| Compound | Symmetry | System | Theory | Ionization potential [eV] |
|---|---|---|---|---|
| Na2LiAlP2 | Cmce | (010) slab | ML-r2SCAN+rVV10 | 2.61 |
| CuGa3As2Te2 | P-4m2 | (001) slab | ML-r2SCAN+rVV10 | 5.07 |
| Na2HgSnS4 | I-42m | (110) slab | ML-DFT-r2SCAN | 4.95 |
| BeCdSi2P4 | I-4 | (100) surface | ML-DFT-r2SCAN | 5.29 |